Machine-learning estimates, not calculations

crystal & theory & remark & work of separation [J m⁻²] \\
\hline
ZnCl$_{2}$(010) (Pna2$_{1}$) with a TiTe$_{2}$(0001) (P$\bar{3}$m1) overlayer & ML-predicted r2SCAN+rVV10 & this method failed a lab check: work of separation & 0.21 \\
Sr$_{2}$Nb$_{2}$O$_{7}$(010) (Cmc2$_{1}$) with a Ga$_{2}$O$_{3}$(100) (C2/m) overlayer & ML-predicted r2SCAN+rVV10 & - & 0.81 \\